Surrogate-model predictions

Task: estimate the ML-estimated r2SCAN+rVV10 result for Fd-3m Si(110) on F-43m TbNiSb(110).
Answer: separation work 2.14 J m-2

Q: What does ML-estimated r2SCAN+rVV10 give for Pnma FeB(110) on P4mm BaTiO3(100) (remark: this method failed a lab check: work of separation)?
A: The separation work is 1.52 J m-2.

Q: What does ML-estimated r2SCAN+rVV10 give for P42/mnm RuO2(101) on Fm-3m Ir(111)?
A: The separation work is 2.41 J m-2.

Task: estimate the ML-estimated r2SCAN+rVV10 result for P63/mmc Ti2InN(0001) on I4/mcm CuAl2(110).
Answer: separation work 3.63 J m-2

Q: What does ML-estimated r2SCAN+rVV10 give for hexagonal NbB₂(101̄1) on rhombohedral PdCoO₂(011̄2)?
A: The separation work is 2.24 J m-2.

Task: estimate the ML-estimated r2SCAN+rVV10 result for tetragonal Ti₄O₅(100) on rhombohedral TlErS₂(0001) (remark: this method failed a lab check: work of separation).
Answer: separation work 1.23 J m-2

Q: What does ML-estimated r2SCAN+rVV10 give for the Ba(110)/MoO₃(100) interface (remark: this method failed a lab check: a work of adhesion's change between two substrates)?
A: The ideal work of separation (W_sep) is 3.84 J m-2.

Task: estimate the ML-estimated r2SCAN+rVV10 result for the Ti(0001)/anatase-structured TiO₂(001) interface (remark: this method failed a lab check: a work of adhesion's change between two substrates).
Answer: ideal work of separation (W_sep) 3.25 J m-2

Task: estimate the ML-estimated r2SCAN+rVV10 result for the Al(111)/Li₂CO₃(001) interface (remark: this method failed a lab check: a work of adhesion's change between two substrates).
Answer: ideal work of separation (W_sep) 0.34 J m-2

Task: estimate the ML-estimated r2SCAN+rVV10 result for I4/mmm MoSi2(101) on I-42d AgInSe2(110) (remark: this method failed a lab check: work of separation).
Answer: separation work 1.36 J m-2

Task: estimate the ML-estimated r2SCAN+rVV10 result for trigonal Ag₂F(011̄1) on cubic SiGe(110) (remark: this method failed a lab check: work of separation).
Answer: separation work 1.83 J m-2

Task: estimate the ML-estimated r2SCAN+rVV10 result for cubic NdTe(100) on hexagonal BeO(112̄0) (remark: this method failed a lab check: work of separation).
Answer: separation work 0.67 J m-2

Task: estimate the ML-estimated r2SCAN+rVV10 result for tetragonal MgSb₂O₆(001) on cubic CaF₂(111).
Answer: separation work 1.01 J m-2

Q: What does ML-estimated r2SCAN+rVV10 give for Fm-3m Pt(100) on F-43m TaRuSb(110) (remark: this method failed a lab check: work of separation)?
A: The separation work is 4.43 J m-2.

Q: What does ML-estimated r2SCAN+rVV10 give for P63/m Ti3Se4(10-10) on Fd-3m Ge(111) (remark: this method failed a lab check: work of separation)?
A: The separation work is 1.39 J m-2.

Q: What does ML-estimated r2SCAN+rVV10 give for tetragonal Nb₃B₂(110) on cubic DyH₂(111)?
A: The separation work is 2.69 J m-2.

Task: estimate the ML-estimated r2SCAN+rVV10 result for Im-3m Li(110) on P4/mmm CoPt(001).
Answer: separation work 3.3 J m-2

Q: What does ML-estimated r2SCAN+rVV10 give for tetragonal NbIr(101) on trigonal SrMg₂Bi₂(0001) (remark: this method failed a lab check: work of separation)?
A: The separation work is 1.78 J m-2.

Task: estimate the ML-estimated r2SCAN+rVV10 result for monoclinic Sr₂Ru₃O₁₀(100) on orthorhombic FeSe₂(001) (remark: this method failed a lab check: work of separation).
Answer: separation work 0.91 J m-2

Q: What does ML-estimated r2SCAN+rVV10 give for tetragonal Sn(100) on monoclinic NbSb₂(201̄)?
A: The separation work is 1.25 J m-2.

Task: estimate the ML-estimated r2SCAN+rVV10 result for hexagonal Sc₅Si₃(0001) on cubic CaO(100) (remark: this method failed a lab check: work of separation).
Answer: separation work 1.29 J m-2

Q: What does ML-estimated r2SCAN+rVV10 give for tetragonal Ta₃B₂(110) on rhombohedral Ti₅Al₂C₃(0001)?
A: The separation work is 4.93 J m-2.

Task: estimate the ML-estimated r2SCAN+rVV10 result for Ba(110) on VSi2(0001) (C40 structure) (remark: this method has passed no lab check, and failed one on pairs that react).
Answer: ideal work of separation (W_sep) 1.82 J m-2

Q: What does ML-estimated r2SCAN+rVV10 give for tetragonal TiAl(001) on cubic CaS(100) (remark: this method failed a lab check: work of separation)?
A: The separation work is 1.5 J m-2.

Task: estimate the ML-estimated r2SCAN+rVV10 result for monoclinic Ba₃As₁₄(010) on tetragonal LaOF(100).
Answer: separation work 0.54 J m-2

Task: estimate the ML-estimated r2SCAN+rVV10 result for Pm-3m NdB6(111) on P63/mmc Tc(0001).
Answer: separation work 3.08 J m-2

Task: estimate the ML-estimated r2SCAN+rVV10 result for cubic RuAl(100) on cubic CrN(100) (remark: this method failed a lab check: work of separation).
Answer: separation work 4.35 J m-2

Q: What does ML-estimated r2SCAN+rVV10 give for cubic K₂O(111) on rhombohedral La₂GeI₂(0001)?
A: The separation work is 0.38 J m-2.

Task: estimate the ML-estimated r2SCAN+rVV10 result for Cr(110) on NiSi2(111) (fluorite structure) (remark: this method has passed no lab check, and failed one on pairs that react).
Answer: ideal work of separation (W_sep) 3.53 J m-2

Q: What does ML-estimated r2SCAN+rVV10 give for trigonal Ag₂F(101̄0) on rhombohedral CsICl₂(112̄0) (remark: this method failed a lab check: work of separation)?
A: The separation work is 0.41 J m-2.

Q: What does ML-estimated r2SCAN+rVV10 give for cubic TiTc(111) on hexagonal TaB₂(101̄1)?
A: The separation work is 4.05 J m-2.

Task: estimate the ML-estimated r2SCAN+rVV10 result for cubic HoAs(100) on hexagonal BeO(112̄0) (remark: this method failed a lab check: work of separation).
Answer: separation work 0.61 J m-2